Predictions of a model fitted to DFT for known or invented materials (not simulated directly):

Crystal, Symmetry, Case, Method, Remark, Result
La2PdSb2 (31-1), C2/m, -, ML-r2SCAN+rVV10, -, work function φ 3.54 eV
Ti12V7As11, P63/mcm, -, ML-r2SCAN meta-GGA, -, formation energy per atom -0.86 eV atom⁻¹
TiGa8 (110), I4/mmm, -, an ML model of the study of adsorption in HSE06+D4 (starting from r2SCAN's structures), -, OH adsorption energy (HSE06+D4) -0.52 eV
Zn3Co2Si6O18, P6/mcc, temperature: 300, ML-r2SCAN meta-GGA, -, "Tr(κL)/3 of the isotopically pure material at room temperature (BTE, r2SCAN functional) 6.9 W/(m K)"
amorphous P0.6Ga0.4O2.1 on GaN, -, -, ML-r2SCAN with hybrid band edges, a learned potential made the glass; this method failed a lab check, conduction-band offset ΔEc (P0.6Ga0.4O2.1 relative to GaN) 3.23 eV
platinum ditelluride–1L-HfSe2 interface, -, -, ML-r2SCAN+rVV10, -, Wad (unrelaxed) 0.26 J/m2
film of rhodium silicide on β-Ga2O3(100), -, -, ML-r2SCAN meta-GGA, -, interface energy per unit area 1.16 J/m2
NaGaH4, Pnma, -, ML-r2SCAN meta-GGA, -, total (electronic + ionic) dielectric constant 8.4
AgNi2PS4 (110), Pmn21, from the bulk band edges, ML-HSE06 hybrid DFT, -, ionization potential (IP) 6.07 eV
Mg2Ga2Te2S3, Imma, -, ML-HSE06 hybrid DFT, -, electronic part of the relative permittivity (εel) 6.43
C9H8AgN5Te3S2, P21, -, ML-r2SCAN+rVV10, -, me* 3.1 m_e
Ga2AlSb3 (010), Imm2, -, ML-r2SCAN+rVV10, -, ionization potential (IP) 4.81 eV
Te2Fe3Sb(PO4)6, R3, -, ML-r2SCAN+U, -, hole effective mass mh* 9.1 m_e
tin telluride (100) (Fm-3m) with a lead zirconate (001) (Pbam) overlayer, -, -, ML-r2SCAN+rVV10 with HSE06 band edges, -, VBO (PbZrO3 − SnTe) -2.85 eV
AuGe16Cl31, P1, -, ML-r2SCAN+D4, -, K0 11.6 GPa
nickel(111) on top of magnesium tungstate (010), -, -, ML-r2SCAN+rVV10 with HSE06 band edges, -, Schottky barrier Φn 0.80 eV
Ti2MoBN2, Cmcm, -, ML-r2SCAN meta-GGA, -, K0 303 GPa
SrZrAs2, R-3m, "neutral Sr vacancy, Sr-rich", ML-r2SCAN meta-GGA, -, formation energy 4.41 eV
MoFeCoNi, I-4m2, -, ML-r2SCAN meta-GGA, -, intrinsic resistivity at 300 K 17.1 uOhm cm
"a-ZrO2–Al2O3–HfO2 (48.2 mol% ZrO2, 17.6 mol% Al2O3, 34.1 mol% HfO2)", -, -, ML-r2SCAN+rVV10, a learned potential made the glass, gravimetric density 6.20 g/cc
Mo in Ir at 800 K, -, -, ML-r2SCAN meta-GGA, -, ΔG_seg (bulk → GB) -0.15 eV
VFe3Pt12, P4/mmm, -, ML-r2SCAN meta-GGA, -, modulus of rigidity 99 GPa
AcRuO3, Pnma, -, ML-r2SCAN meta-GGA, -, K0 181 GPa
film of nickel diarsenide on silicon(100), -, -, ML-r2SCAN with HSE06 band edges, this method failed a lab check, Schottky barrier Φn 0.58 eV
Ba2BiInS5, Cmc21, "O replacing Bi (O_Bi), in the growth that favours it most", ML-r2SCAN+rVV10 with HSE06 band edges, further charges may be stable, defect formation energy with EF halfway between the VBM and CBM 1.93 eV
PdTiO4, I-4m2, missing O atom (v_O), ML-HSE06 hybrid DFT, further charges may be stable, (+/0) donor level above the valence band 1.28 eV
TaTl3Po4, I-43m, -, ML-r2SCAN meta-GGA, without LO-TO splitting, highest phonon wavenumber at q = 0 (without LO–TO splitting) 178 cm^-1
ZnSi2Sb2, R-3m, -, ML-r2SCAN+rVV10, -, formation energy per atom 0.19 eV atom⁻¹
ZnMoC2, R3m, -, ML-rev-vdW-DF2, -, predicted energy band gap 0.00 eV
Ho6Hf4O17, P2/c, -, ML-r2SCAN meta-GGA, without LO-TO splitting, highest phonon wavenumber at q = 0 (without LO–TO splitting) 766 cm^-1
SrHfO3/KTaO3 on KTa0.5Sb0.5O3(001), -, -, an ML model of a dielectric-dependent hybrid+SOC, this method failed a lab check, CBO (KTaO3 − SrHfO3) -2.37 eV
Zr2MoRu (11-22), P31m, -, ML-RPBE, -, H adsorption energy (RPBE) -0.92 eV